orthorhombic TiMnB$_{3}$ (space group Cmcm) | ML-r²SCAN | electrical resistivity times electron mean free path (ρ·λ) for transport along the best axis 17.9 ×10⁻¹⁶ Ω m²
rhombohedral LaO$_{2}$Fe$_{9}$ (space group R$\bar{3}$m) | ML-r²SCAN | electrical resistivity times electron mean free path (ρ·λ) for transport along the best axis 21.7 ×10⁻¹⁶ Ω m²
triclinic Hf$_{2}$TiV$_{6}$Fe$_{18}$Cu$_{9}$ (space group P$\bar{1}$) | ML-r²SCAN | electrical resistivity times electron mean free path (ρ·λ) for transport along the best axis 16.5 ×10⁻¹⁶ Ω m²
hexagonal Sr$_{3}$CuAg$_{2}$In$_{3}$ (space group P$\bar{6}$2m) | ML-r²SCAN | electrical resistivity times electron mean free path (ρ·λ) for transport along the best axis 13.6 ×10⁻¹⁶ Ω m²
orthorhombic Lu$_{2}$NiB$_{2}$ (space group Cmmm) | ML-r²SCAN | electrical resistivity times electron mean free path (ρ·λ) for transport along the best axis 7.5 ×10⁻¹⁶ Ω m²
rhombohedral Sr$_{2}$Mg$_{15}$Zn$_{2}$ (space group R$\bar{3}$m) | ML-r²SCAN | electrical resistivity times electron mean free path (ρ·λ) for transport along the best axis 18.7 ×10⁻¹⁶ Ω m²
tetragonal MnNi$_{14}$Sb (space group P4/mmm) | ML-r²SCAN | electrical resistivity times electron mean free path (ρ·λ) for transport along the best axis 9.9 ×10⁻¹⁶ Ω m²
Ca10ZnIn6 (space group P-31m) | ML-r²SCAN | electrical resistivity times electron mean free path (ρ·λ) for transport along the best axis 29.4 ×10⁻¹⁶ Ω m²